Predictions of a model fitted to DFT:

formula & space group & method & C33 [GPa] \\
\hline
In2CrAlSe5 & Cmc21 & ML-r²SCAN+rVV10 and r²SCAN & 51 \\
Ti4B3 & C2/m & ML-r²SCAN & 351 \\
TaCrPt2 & P4/mmm & ML-r²SCAN & 355 \\
W2Ir3Au & P4/mmm & ML-r²SCAN & 411 \\
K2Li7YTe4Se2 & Pm & ML-r²SCAN & 54 \\
N6H4BF3O2 & P-1 & ML-r²SCAN+rVV10 & 43 \\
Cs3NaP2O6F2 & P-3m1 & ML-r²SCAN & 48 \\
Mg6AgSb2 & P-62m & ML-r²SCAN & 76 \\
Ru2Ni5 & C2/c & ML-r²SCAN & 404 \\
Zr4TiZn & P4/mmm & ML-r²SCAN & 114 \\
Hf6Zn2O & P2_1/c & ML-r²SCAN & 201 \\
Ca2Pd3Al & R-3m & ML-r²SCAN & 177 \\